Estimated by a model fitted to DFT

crystal & method & ideal work of separation [J/m²] \\
\hline
V₃Sn (100) on a Mo₂C (111) substrate & ML-estimated r2SCAN+rVV10 & 4.58 \\
I4/mmm TiGa3(001) on Pm-3m NbIr3(110) & ML-estimated r2SCAN+rVV10 & 4.95 \\
MoSe₂ (0001) on a monoclinic Al₂O₃ (100) substrate & ML-estimated r2SCAN+rVV10 & 0.39 \\
CoAl (110) on a NbIr (100) substrate & ML-estimated r2SCAN+rVV10 & 5.04 \\